Estimates, from a fitted model

For each compound: ML-estimated volume per atom [Å³]; ML-estimated Debye temperature [K]; ML-estimated formation energy [eV/at.]; ML-estimated bulk modulus B [GPa]; ML-estimated melting temperature T_m [K]
YbCo5NiO10 (P21/c) | 9.65 482 -1.7 200 1707
NaGdCuWO₆ (P2₁) | 11.98 369 -2.4 110 1622
H₅Ba₅PO₃ | 19.76 225 -1.6 35 1155
H₄Bi₂NiSe₂O₁₂ | 11.90 296 -1.1 51 859
YbB₂Fe₃ | 11.33 442 -0.35 170 1777
NaHo₀.₃Y₀.₇S₂ | 22.5 333 -2.1 48 1819
NaV3Sn4O12 | 12.36 449 -2.1 120 1601
BaV₂MnO₇ | 13.97 347 -2.6 61 1340
TbCoBi | 21.9 222 -0.55 80 1493
Pr₁.₄₃Ba₁.₅₇Te₄ | 37.7 170 -1.8 36 1583
KNa₂B₆BrO₁₀ | 12.47 480 -2.6 52 1117
K₂₁In₃Te₁₂O₁₆ | 27.4 202 -1.4 23 944
KCs2RuF6 | 18.67 236 -2.7 37 1029
La₄Tl₂MnSe₁₀ | 26.8 191 -1.6 50 1358
Ca₂LuTaO₆ | 12.83 453 -3.5 150 2638
Rb₂Hg(SeO₃)₂ | 17.74 211 -1.3 35 819